Machine-learning estimates, not calculations

ML-predicted DFT-HSE06 gives a pair made of a P-on-O substitution and a La-on-Hf substitution (P$_\text{O}$–La$_\text{Hf}$) in ferroelectric orthorhombic HfO$_2$ (remark: shallow levels aren't counted) a transition level (6+/4+) above E$_v$ of 1.55 eV.